Properties predicted by machine learning for possibly hypothetical materials (not first-principles results):

We ran ML-r2SCAN on Ru$_{2}$Au$_{3}$Si [R$\bar{3}$m] and found that its average speed of sound is 2.1 km/s.

We ran ML-r2SCAN on Sc$_{3}$Ta$_{5}$PN$_{4}$ [C2/m] and found that its average speed of sound is 3.8 km/s.

We ran ML-r2SCAN+rVV10 on C4H8N2O3 [P21] and found that its average speed of sound is 2.9 km/s.

We ran ML-r2SCAN on Ga$_{14}$Co$_{3}$Cu$_{7}$ [C2/m] and found that its average speed of sound is 2.9 km/s.

When YLa2In6 [P6/mmm] is calculated with ML-r2SCAN, the average speed of sound is 2.3 km/s.

When Ti$_{4}$PdNiP$_{2}$ [Pm] is calculated with ML-r2SCAN, the average speed of sound is 4.1 km/s.

When TaFe$_{2}$S$_{3}$OF$_{2}$ [P2$_{1}$/c] is calculated with ML-r2SCAN+U, the average speed of sound is 2.5 km/s.

We ran ML-r2SCAN on CaIrZnSn [Cmc21] and found that its average speed of sound is 2.2 km/s.

We ran ML-r2SCAN on VCoPdLa [I$\bar{4}$m2] and found that its average speed of sound is 2.0 km/s.

We ran ML-r2SCAN on Mg$_{3}$Ga$_{4}$Ge$_{2}$ [C2/m] and found that its average speed of sound is 2.2 km/s.

We ran ML-HSE06+D3 on Tl4Ga2S5 [P31m] and found that its average speed of sound is 1.4 km/s.

We ran ML-r2SCAN on Mg$_{2}$Nb$_{6}$Co$_{2}$As$_{2}$N$_{5}$ [Amm2] and found that its average speed of sound is 4.3 km/s.

When HfPS [Immm] is calculated with ML-r2SCAN, the average speed of sound is 3.6 km/s.

When TaVRhGa [R$\bar{3}$m] is calculated with ML-r2SCAN, the average speed of sound is 3.0 km/s.

We ran ML-r2SCAN+rVV10 on Al8Cr3Te4S12 [P312] and found that its average speed of sound is 2.7 km/s.

We ran ML-r2SCAN on SrY$_{2}$Zr$_{6}$N$_{9}$ [P$\bar{3}$1m] and found that its average speed of sound is 5.2 km/s.